Formula  Space group  Case  Functional  Remark  Result
a-Ca0.6Ta0.4O1.6 on 4H-SiC  -  -  ML-r2SCAN with hybrid band edges  a learned potential made the glass; this method failed a lab check  conduction band offset (insulator relative to the semiconductor) 0.16 eV
non-crystalline ZrO2–MgO (74 mol% ZrO2, 26 mol% MgO)  -  -  ML-r2SCAN+rVV10  a learned potential made the glass  density (d) 5.04 g/cm3
Ru3Bi on amorphous SiO2  -  -  ML-r²SCAN  a learned potential made the glass  unrelaxed interfacial separation energy per unit area 0.05 J/m2
In2SnO5  Cmcm  H_i center  ML-r2SCAN with HSE06 band edges  further charges may be stable  E(+1/0) - E_VBM 2.88 eV
NaTaS2  P-6m2  at 300 K  ML-r2SCAN+rVV10  -  phonon thermal conductivity of the isotopically pure crystal 16.6 W/(m·K)
Gd2Ni2S5(3 1 0) surface  C2/c  from the bulk band edges  ML-HSE06  -  ionization potential 6.09 eV
non-crystalline ZnO–SnO2–Ga2O3 (51.8 mol% ZnO, 44.6 mol% SnO2, 3.6 mol% Ga2O3)  -  -  ML-r2SCAN+rVV10  a learned potential made the glass  density (d) 6.16 g/cm3
Rb7Hf7Cu7NiTe22  P3m1  -  ML-PBEsol  -  intrinsic resistivity at 300 K 114 micro-ohm cm
KSbO3  P-31c  -  ML-r²SCAN  -  bulk modulus B 73 GPa
CaTiBeTeO7  P1  -  ML-r²SCAN  -  me* 1.85 m0
amorphous Al51La36Ba13 oxynitride with 32% N  -  -  ML-r2SCAN+rVV10  a learned potential made the glass  tensile modulus 90 GPa
TlGeI3  P63/mmc  (10-10) surface, from the bulk band edges  ML-HSE06  -  ionization potential 5.66 eV
Nb36Au12C25  P-31m  -  ML-r²SCAN  -  formation energy from the elements -0.55 eV/atom
Ag3BiZn2O6  P-62m  -  ML-r²SCAN  -  αV/3 at 300 K 7.9 ppm/°C
LiCaFeN2  P21/c  -  ML-GW (G0W0 from r2SCAN)  -  predicted band-gap energy 1.89 eV
Ni6AlGe(02-21) surface  R-3m  -  ML-r²SCAN  -  electron work function 4.65 eV
Lu3Al on amorphous Al2O3 with 7 O/nm² between them  -  -  ML-r²SCAN  a learned potential made the glass; this method failed a lab check  EWF 3.19 eV
ML SnSe contacted by ZrSiSe  -  -  ML-r2SCAN+rVV10 with HSE06 band edges  this method failed a lab check  electron Schottky barrier 1.40 eV
Ti7WC8  Fm-3m  (100) surface  an ML model of the study of adsorption in HSE06 (starting from r2SCAN's structures)  -  ΔE_H* (HSE06) -0.49 eV
a-Ta0.9Sr0.1O1.71N0.43 on GaN  -  -  ML-r2SCAN with hybrid band edges  a learned potential made the glass; this method failed a lab check  conduction band offset (insulator relative to the semiconductor) 0.94 eV
β-Ga1.75In0.25O3/β-In2O3 heterojunction on β-Ga2O3(010)  -  -  an ML model of a dielectric-dependent hybrid + spin-orbit coupling  this method failed a lab check  band offset CBM(second layer) − CBM(first layer) -1.26 eV
Sr(ClO4)2  P21/c  -  ML-r2SCAN+rVV10  -  bulk modulus B 32.6 GPa
CsNaWS4(1 0 -2) surface  P21/m  from the bulk band edges  ML-r2SCAN+rVV10  -  ionization potential 5.38 eV
MoO(Se2O5)(SeO3)  Cc  -  ML-HSE06  -  predicted band-gap energy 3.23 eV
BaMg5As4  P-3m1  Pd_Mg center  ML-r2SCAN with HSE06 band edges  further charges may be stable  E(+1/0) - E_VBM 0.19 eV
F-terminated diamond(001)–Sr interface  -  -  ML-r2SCAN with HSE06 band edges  this method failed a lab check  electron Schottky barrier 0.27 eV
SbAsSeS2  P-1  -  ML-HSE06  -  electronic dielectric constant 7.90
Cs4Co2BiSb3  Cmcm  -  ML-HSE06  -  predicted band-gap energy 1.22 eV
Ba4In2Te2Se5  P4/mbm  -  ML-HSE06  -  electronic dielectric constant 6.09
C2/c LuNbO4(010) on Pnma Sr2Ge(100)  -  -  ML-r2SCAN+rVV10 with HSE06 band edges  -  band offset VBM(film) − VBM(substrate) -4.77 eV
V2FeGe  Ama2  -  ML-r²SCAN  -  plasma frequency 2.28 eV
amorphous LaInO3 on 4H-SiC  -  -  ML-r2SCAN with hybrid band edges  a learned potential made the glass; this method failed a lab check  conduction band offset (insulator relative to the semiconductor) -1.26 eV